These calculated values have been blurred a little, so none is exact

When a F atom occupying an O lattice site neighboring a Ga atom occupying an Al lattice site in theta-Al2O3 (C2/m, No. 12) is calculated with approximate hybrid DFT (HSE06), the (−/+) CTL above the VBM is 4.61 eV.

When a C atom occupying an O lattice site neighboring a F atom occupying an O lattice site in monoclinic HfO2 is calculated with approximate hybrid DFT (HSE06), the (−/2+) CTL above the VBM is 2.3 eV.

We ran approximate hybrid DFT (HSE06) on a Mg atom occupying an In lattice site neighboring a Mg atom occupying an In lattice site in bixbyite In2O3 (remark: the host may rearrange around Mg_In–Mg_In(+1)) and found that its (0/+) CTL above the VBM is 0.5 eV.

When a C atom occupying an O lattice site neighboring a N atom occupying an O lattice site in monoclinic O2Zr is calculated with approximate hybrid DFT (HSE06) (remark: a level of C_O–N_O may be missing), the (3−/+) CTL above the VBM is 3.64 eV.